Estimated by a model fitted to DFT

estimated HSE06 predicts that the 1NN complex of the Hf monovacancy with Re occupying one Hf site in ferroelectric orthorhombic HfO2 (remark: shallow levels aren't counted) has an energy of the +1/-1 transition above the valence band top of 1.34 eV.
ML-HSE06 gives one Ag atom in place of a host Zr atom as a nearest neighbour of a vacancy on the Hf sublattice in HfZrO4 (Pc) (an ordered alloy) (remark: shallow levels aren't counted) a ε(0/-1) referenced to the valence band edge of 0.91 eV.
ML-estimated HSE06 predicts that nitrogen replacing a sulfur atom next to a zinc vacancy in zinc-blende ZnS has a neutral complex dissociation energy of 1 eV.
surrogate HSE06 gives substitutional Zn on the B site as a nearest neighbour of Zn occupying one B site in h-BN a binding energy at E_F = the valence band's top of 0.56 eV.
ML-estimated HSE06 gives the first-neighbour pair formed by a single In atom replacing Al and Zn substituting for Al in θ-Al2O3 (remark: shallow levels aren't counted) a thermodynamic charge transition level (0/-1) from the valence band of 1.01 eV.
ML-predicted HSE06 gives Cl at a site normally held by Si adjacent to substitutional Au on the Si site in 4H-SiC a pair binding energy at total charge 0 of 2.02 eV.
ML-predicted HSE06 gives substitutional Se on the As site paired with the Sn_Ga substitutional defect at nearest-neighbour distance in zinc-blende GaAs (remark: shallow levels aren't counted) a +2/0 ionization level above the VBM of 1.03 eV.
ML-estimated HSE06 predicts that F replacing an O atom paired with Sn in place of one Y atom in bixbyite Y2O3 has a binding energy associated with F_O(+1) + Sn_Y(+1) → F_O–Sn_Y(+2) of -0.13 eV.
surrogate HSE06 gives a nearest-neighbor pair of substitutional carbon on the oxygen sublattice and beryllium at a zirconium site in baddeleyite (ZrO2) a binding energy of the pair in charge state -4 of -0.81 eV.
surrogate HSE06 predicts that Zn occupying one Al site and one C atom in place of a host N atom on neighbouring sites in wurtzite AlN (P63mc) has a binding energy (positive if they attract) (between neutral defects) of 1.06 eV.
ML-HSE06 predicts that O substituting for P in the first coordination shell of Ti substituting for Ga in zinc-blende GaP has a binding energy in the neutral charge state of 0.96 eV.
surrogate HSE06 gives the Ag_Si-N_Si complex in silicon a binding energy when E_F lies at the conduction band's bottom of 1.75 eV.
ML-predicted HSE06 predicts that substitutional Hf on the In site adjacent to the In monovacancy in CuAu-I ordered InGaAs2 (P-4m2) (an ordered alloy) has a complex binding energy, Hf_In(+1) + v_In(-1) → Hf_In–v_In(0) of 0.42 eV.
surrogate HSE06 gives the nearest-neighbour pair of a single P atom replacing Ge and one Ni atom in an interstitial position in germanium a pair binding energy for a Fermi level at the valence band's top of 0.02 eV.
surrogate HSE06 gives a single Ta atom replacing Sc as a nearest neighbour of As substituting for Sc in bixbyite Sc2O3 (remark: shallow levels aren't counted) a position of the +2/0 level above the VBM of 3.92 eV.
ML-HSE06 gives Br on the O site paired with Zr substituting for Si in low quartz (SiO2) (remark: shallow levels aren't counted) a (+1/-1) level measured from the valence band maximum of 5.55 eV.
surrogate HSE06 gives Mn on W's site next to Ti on W's site in tungstenite (WS2) (P63/mmc) a pair binding energy (Mn_W(0) + Ti_W(-2) → Mn_W–Ti_W(-2)) of -0.03 eV.
estimated HSE06 gives a nearest-neighbor pair of an extra, interstitial N atom and a Li_i interstitial in rutile TiO2 (P42/mnm) a pair binding energy at total charge 0 of 0.25 eV.
ML-estimated HSE06 gives the +5 state of mobile interstitial Sb in fluorite CaF2 a migration barrier of 2.94 eV.
ML-HSE06 predicts that a single La atom replacing Ga and substitutional La on the Ga site side by side in α-GaN has a binding energy (positive if they attract) (between neutral defects) of -0.04 eV.
ML-HSE06 gives a complex of substitutional Y on the In sublattice and a vacancy on the O site in bixbyite In2O3 (Ia-3) a stabilization energy of the pair in Y_In(0) + v_O(+2) → Y_In–v_O(+2) of -0.14 eV.
ML-predicted HSE06 gives the first-neighbour pair formed by Zn substituting for La and Nb substituting for La in A-type La2O3 (remark: shallow levels aren't counted) a 0/-1 thermodynamic level below the CBM of 1.34 eV.
ML-estimated HSE06 gives the N_i-N_i complex in cubic diamond (C) a defect-pair binding energy for N_i(0) + N_i(+1) → N_i–N_i(+1) of 3.87 eV.
estimated r2SCAN gives vacancy-assisted Hf on Ta sites (with V_Ta) in Ta (bcc) a migration barrier of 0.97 eV.
ML-HSE06 gives the As interstitial [+5] in litharge-type SnO an energy barrier for diffusion (excluding formation) of 1.33 eV.
estimated HSE06 predicts that a complex of a F interstitial and a Na_i interstitial in wurtzite ZnO (remark: shallow levels aren't counted) has a transition level below conduction band (+1/0) of 2.35 eV.
ML-HSE06 gives S on O's site next to interstitial H in quartz-type GeO2 a neutral complex dissociation energy of 0.13 eV.
estimated HSE06 gives interstitial Ti atoms, q = +2 in zinc-blende ZnSe a migration barrier of 1.25 eV.
ML-HSE06 gives Si at a Ga site paired with a vacancy on the O site in crystalline InGaZnO4, with Ga and Zn ordered in rows (remark: shallow levels aren't counted) a +3/+1 ionization level above the VBM of 2.45 eV.
estimated HSE06 predicts that the Mo_Ga-Mn_i complex in β-Ga2O3 has a charge-neutral pair binding energy of 0.5 eV.